Estimated by a model fitted to DFT

[surrogate r2SCAN+rVV10] P-3m1 PtSe2(0001) on Pmc21 AlInN2(110) [wurtzite (10-10)] (remark: this method failed a lab check: work of separation): work of separation per unit area = 0.6 J/m²
[surrogate r2SCAN+rVV10] FeB-type titanium monoboride (101)/cubic germanium(110) (remark: this method failed a lab check: work of separation): work of separation per unit area = 3.3 J/m²
[surrogate r2SCAN+rVV10] P-3m1 Ni2In3(10-10) on P42/nmc Nb4O5(101): work of separation per unit area = 2 J/m²
[surrogate r2SCAN+rVV10] Fm-3m Rh2P(111) on Fm-3m Co(110): work of separation per unit area = 3.8 J/m²
[surrogate r2SCAN+rVV10] I4/mcm Mo2B(101) on Pm-3m ZrRh3(100): work of separation per unit area = 5.4 J/m²
[surrogate r2SCAN+rVV10] tetragonal silver indium sulfide (101)/trigonal CaZn₂P₂(0001): work of separation per unit area = 0.7 J/m²
[surrogate r2SCAN+rVV10] CsCl-type VTc(110)/NaCl-type indium monotelluride (100): work of separation per unit area = 2.3 J/m²
[surrogate r2SCAN+rVV10] body-centered cubic niobium(100)/corundum-type chromia(10-11) (remark: this method failed a lab check: work of separation): work of separation per unit area = 3.4 J/m²
[surrogate r2SCAN+rVV10] Im-3m Cs(111) on P42/mnm V8N(100): work of separation per unit area = 0.8 J/m²
[surrogate r2SCAN+rVV10] cubic silver chloride (100)/hexagonal magnesium telluride (10-10): work of separation per unit area = 0.7 J/m²
[surrogate r2SCAN+rVV10] tetragonal lead titanate (210)/hexagonal CaIn₂P₂(10-10): work of separation per unit area = 0.7 J/m²
[surrogate r2SCAN+rVV10] P6422 TaSi2(10-10) on Pm-3m LaCd(100): work of separation per unit area = 3.1 J/m²
[surrogate r2SCAN+rVV10] face-centered cubic platinum(110)/hexagonal tungsten diselenide (0001) (remark: this method failed a lab check: work of separation): work of separation per unit area = 1.5 J/m²
[surrogate r2SCAN+rVV10] monoclinic Ir₄Si₅(001)/tetragonal niobium tetratelluride (111): work of separation per unit area = 1.4 J/m²
[surrogate r2SCAN+rVV10] cubic iron(100)/orthorhombic AuSn₄(010): work of separation per unit area = 3 J/m²
[surrogate r2SCAN+rVV10] cubic iron(II,III) oxide (100)/FeB-type titanium monoboride (001): work of separation per unit area = 4 J/m²
[surrogate r2SCAN+rVV10] hexagonal tantalum disilicide (0001)/orthorhombic calcium zirconate (010) (remark: this method failed a lab check: work of separation): work of separation per unit area = 1.8 J/m²
[surrogate r2SCAN+rVV10] Pm-3n Mo3Si(100) on P4/mmm CoPt(100): work of separation per unit area = 4.5 J/m²
[surrogate r2SCAN+rVV10] scheelite zirconium germanate (001)/orthorhombic Ba₂ZnAs₂(010): work of separation per unit area = 0.8 J/m²
[surrogate r2SCAN+rVV10] cubic aluminum phosphide (110)/orthorhombic silicon disulfide (100): work of separation per unit area = 0.2 J/m²
[surrogate r2SCAN+rVV10] titanium disilicide (111) (Fddd)/tetragonal CoPt(101): work of separation per unit area = 3.4 J/m²
[surrogate r2SCAN+rVV10] hexagonal magnesium(0001)/trigonal germanium dioxide (10-11) (remark: this method failed a lab check: work of separation): work of separation per unit area = 2.3 J/m²
[surrogate r2SCAN+rVV10] cubic zirconium dodecaboride (110)/cubic Nb₃Pt(110): work of separation per unit area = 5.7 J/m²
[surrogate r2SCAN+rVV10] tetragonal ditantalum boride (101)/tetragonal BST50(100) [perovskite (110)] (remark: this method failed a lab check: work of separation): work of separation per unit area = 2.4 J/m²
[surrogate r2SCAN+rVV10] silica(101) (P4₁2₁2)/orthorhombic Ca₃VN₃(010): work of separation per unit area = 2.4 J/m²
[surrogate r2SCAN+rVV10] aluminum(111)/FeSi-type cobalt monosilicide (001) interface (remark: this method has passed no lab check, and failed one on pairs that react): interface separation energy = 2.7 J/m²
[surrogate r2SCAN+rVV10] Fd-3m YPt2(100) on I41md NbP(001): work of separation per unit area = 3.6 J/m²
[surrogate r2SCAN+rVV10] cubic iridium(100)/cubic titanium nickel tin (110) (remark: this method failed a lab check: work of separation): work of separation per unit area = 5.1 J/m²
[surrogate r2SCAN+rVV10] hexagonal molybdenum monocarbide (10-10)/orthorhombic copper germanide (100): work of separation per unit area = 2.9 J/m²
[surrogate r2SCAN+rVV10] cubic cesium lead chloride (100)/orthorhombic Sr₂Sn(001): work of separation per unit area = 1.2 J/m²
[surrogate r2SCAN+rVV10] tetragonal titanium aluminide (110)/tetragonal dimolybdenum nitride (100): work of separation per unit area = 4.3 J/m²
[surrogate r2SCAN+rVV10] L12 ThRh₃(110)/D019 trititanium aluminide (0001): work of separation per unit area = 5.2 J/m²